Machine-learning estimates, not calculations

| compound | functional | remark | work of separation [J/m²] |
|---|---|---|---|
| tin(100)/Zr-ended strontium zirconate (101) | ML-r2SCAN+rVV10 | this method failed a lab check: a work of adhesion's change between two substrates | 0.67 |
| cubic spinel zinc thioaluminate (100)/cubic yttrium dititanate (100) | ML-r2SCAN+rVV10 | - | 1.51 |